Neural-network predictions for real and hypothetical materials (not calculations):

When Fe<sub>3</sub>NiSi<sub>3</sub> [C2/m, monoclinic] is calculated with ML-r2SCAN, the bulk modulus is 175 GPa.